Estimates, from a fitted model

# ML-estimated refractive index; ML-estimated bandgap [electron volts]; ML-estimated volume per atom [Å³/atom]; ML-estimated bulk modulus [gigapascals]
lithium holmium sulfide (LiHoS2): 2.32 3.50 20.5 52
Na2CaSe2O8: 1.60 4.80 13.80 43.8
NiSiO3: 1.80 4.65 10.12 141
Na2CaGeO4 (P213, no. 198): 1.63 4.69 13.95 63
Rb2Zn2(CrO4)3: 1.88 2.20 16.28 28.8
K2SCl6: 1.95 2.53 26.1 17.1
Na2Mo0.1W0.9O4: 1.69 4.69 13.89 50.1
BaSiMoO6: 1.91 3.38 14.18 74
calcium zinc oxide (CaZnO2): 1.92 4.38 12.37 115
Fe2GeO5: 2.22 2.40 11.14 157
titanium lead oxide (Ti3PbO8): 2.53 2.73 11.27 190
Er2WO6: 2.11 3.86 12.34 166
CuI8N2Cl4: 2.60 1.38 34.7 10.4
KNdCdAl2Se6: 2.40 2.59 27.1 28.2
osmium platinum tungsten sulfide (OsPtW3S10): 3.48 1.01 19.75 49.0
CuS1.71Se0.29: 2.94 1.24 17.17 83
NaC2BrN2: 1.60 4.96 18.81 13.9
potassium copper platinum fluoride (K3CuPtF9): 1.51 2.78 14.58 35.0
Na9Tl2Sn6Bi3O22: 2.01 2.90 14.50 73
NMoHSO7: 1.76 3.34 13.43 22.0
Cu6Mo3CO17: 2.07 2.34 12.98 56
ordered CdSe0.875S0.125: 2.52 1.74 27.5 54
silver beryllium fluoride (Ag2BeF4): 1.56 4.11 13.09 50
dysprosium iron oxide (Dy2Fe4O9): 2.23 1.82 11.84 162
cadmium magnesium sulfide (Cd0.58Mg0.42S): 2.16 3.37 23.7 59
KHo0.9Yb0.1W2O8: 2.03 4.32 13.01 118
Si2P2O: 2.58 2.50 18.23 45.9
Cs2Mg2(SeO4)3 (P213, no. 198): 1.61 5.12 16.20 37.5
BaCa2Si2O7: 1.70 6.58 13.87 92
NaFeAsHO5: 1.85 2.36 11.18 73
silver beryllium iron fluoride (Ag2BeFeF7): 1.57 3.13 13.07 52
Mn0.98Fe0.01Hf0.194Sn0.776Sc0.04B2O6: 1.84 3.44 10.19 160